# Output of a DFT surrogate for real and hypothetical materials (not first-principles results)

We ran ML-HSE06 on a Pb-on-Si antisite (PbSi) in PbNd₂Si₂Se₈ (Cc) (remark: further charges may be stable; 4f levels left out) and found that its transition level above valence band (+1/0) is 0.37 eV.

When a Mg-on-Sc antisite (MgSc) in Mg₃ScN₃ (R3̄m) is calculated with ML-HSE06 (remark: further charges may be stable), the transition level above valence band (+1/0) is 0.01 eV.